Output of a DFT surrogate for known or invented materials.

When the (010) surface of Mg3Ni4As2O12 [C2/c] is calculated with ML-r2SCAN+U, the valence band maximum below the vacuum level is 5.45 eV.
We ran ML-r2SCAN+rVV10 on a RuO2(110)/TaAs(101) junction, lattice match 4 (remark: this method failed a lab check) and found that its ideal work of separation (W_sep) is 2.80 J m-2.
We ran ML-DFT (r2SCAN) on La2MgGa4Al3 [P-4m2, no. 115] and found that its plasma frequency ω_p is 3.87 eV.
When MgF2(110)/BaS(100), lattice match 2 is calculated with ML-r2SCAN+rVV10 with HSE06 band edges, the valence band offset E_v(MgF2) − E_v(BaS) is -5.42 eV.
We ran ML-r2SCAN with HSE06 band edges on the c-BN(001)/Sc3CoC4 interface (remark: this method failed a lab check) and found that its electron Schottky barrier is 3.14 eV.
We ran ML-r2SCAN on a learned potential's paths on B vacancy (V_B) diffusion in MoB2 [P6/mmm, no. 191] (path: the easiest) and found that its activation barrier for hopping is 1.14 eV.
We ran ML-r2SCANh on Y2(SeO4)3 [R-3c, no. 167] and found that its E_form is -1.75 eV/atom.
We ran ML-r2SCAN+U on GdHo2Al5NiO13 [Pc, no. 7] and found that its E_form is -3.43 eV/atom.
We ran ML-r2SCAN and r2SCAN+rVV10 on BiGaS3 [P21/c] and found that its electronic dielectric constant is 7.62.
We ran ML-r2SCAN+rVV10 with HSE06 band edges on Mg2PN3(100)/InP(111)B and found that its valence band offset E_v(Mg2PN3) − E_v(InP) is -0.53 eV.
When the Ti2CoGe (30-1) surface [P2_1/m, no. 11] is calculated with ML-DFT (r2SCAN), the work function is 4.27 eV.
We ran ML-HSE06 + SOC on InGaN (In fraction 0.375)/MgZnO (Mg fraction 0.125), (0001) orientation, at the in-plane lattice constant of GaN (remark: this method failed a lab check) and found that its valence band offset E_v(In0.375Ga0.625N) − E_v(Mg0.125Zn0.875O) is 0.38 eV.
When monolayer SnSe2 on ZrSiSe is calculated with ML-r2SCAN+rVV10 with HSE06 band edges (remark: this method failed a lab check), the electron Schottky barrier is 0.21 eV.
When the t-HfO2 (001) surface is calculated with an ML model of the study of adsorption in HSE06+D4 (starting from r2SCAN's structures), the energy change on fluorine adsorption using the HSE06 hybrid functional with Grimme's D4 dispersion is 1.29 eV.
We ran ML-DFT (r2SCAN) on Cu4Au4Ga [I4/mmm, no. 139] and found that its room-temperature resistivity is 6.6 μΩ·cm.
When non-crystalline SiO2-SrO-Ta2O5 (molar ratio 64.9:27:8.1) is calculated with ML-DFT (r2SCAN) (remark: a learned potential made the glass), the formation energy per atom (ΔE_f) is -3.04 eV/atom.
When LaNiAg4 [F-43m, no. 216] is calculated with ML-DFT (r2SCAN), the plasma frequency ω_p is 3.68 eV.
When GaP/AlAs0.875P0.125 on InP(001) is calculated with ML-HSE06 + SOC (remark: this method failed a lab check), the conduction band offset E_c(AlAs0.875P0.125) − E_c(GaP) is 0.19 eV.
We ran ML-hybrid DFT (HSE06) on C3H10Cl3HgN [P21/c] and found that its predicted energy band gap is 4.11 eV.
When In0.5625Al0.4375As0.4375P0.5625/In0.8125Ga0.1875As0.25P0.75, (001) orientation, at the in-plane lattice constant of In0.625Al0.375As0.4375P0.5625 is calculated with ML-HSE06 + SOC (remark: this method failed a lab check), the valence band offset E_v(In0.5625Al0.4375As0.4375P0.5625) − E_v(In0.8125Ga0.1875As0.25P0.75) is -0.16 eV.
When K2LiMnBr6 [P2_1/c, no. 14] is calculated with ML-r2SCAN+U+rVV10, the plasma frequency ω_p is 0.70 eV.
When SrSn0.75Ti0.25O3/KNbO3, (001) orientation, at the in-plane lattice constant of Ba0.5Ca0.5Zr0.75Ti0.25O3 is calculated with an ML model of a dielectric-dependent hybrid + SOC (remark: this method failed a lab check), the valence band offset E_v(SrSn0.75Ti0.25O3) − E_v(KNbO3) is -0.54 eV.
We ran ML-DFT (r2SCAN) on the c-BN(001)/NiSb interface and found that its interfacial energy σ is 4.90 J m-2.
When the (1-10) surface of C14H30CuN8O2S2 [P-1] (from the bulk band edges) is calculated with ML-hybrid DFT (HSE06), the valence band maximum below the vacuum level is 5.92 eV.
When Ta3Mn3Ag9Se8S7 [Cmm2, no. 35] is calculated with ML-hybrid DFT (HSE06), the electronic dielectric constant is 5.13.
When SrRhH5 [Pbcm, no. 57] is calculated with ML-GW (G0W0 from r2SCAN), the predicted energy band gap is 3.04 eV.
When LaZrIn2 [Pmmm, no. 47] is calculated with ML-DFT (r2SCAN), the bulk modulus is 68 GPa.
When non-crystalline Se55Ge37In8 is calculated with ML-DFT (r2SCAN) (remark: a learned potential made the glass), the total dielectric constant (electronic + ionic) is 19.1.
We ran an ML model of the study of adsorption in HSE06+D4 (starting from r2SCAN's structures) on the YAl2Ge2 (01-11) surface [P-3m1, no. 164] and found that its energy change on nitrogen adsorption using the HSE06 hybrid functional with Grimme's D4 dispersion is -0.62 eV.
We ran ML-DFT (r2SCAN) on an amorphous SiO2/HfO2 stack with an oxide layer whose cations are 75% calcium and 25% radium (remark: a learned potential made the glass; this method failed a lab check; the HfO2 is largely crystalline) and found that its gate threshold voltage shift is -0.991 V.
We ran ML-DFT (r2SCAN) on HgP4 [P21/c] and found that its G is 22.9 GPa.
When the Mn14FeGa (102) surface [Amm2, no. 38] is calculated with ML-DFT (r2SCAN), the specific surface energy is 1.69 J m-2.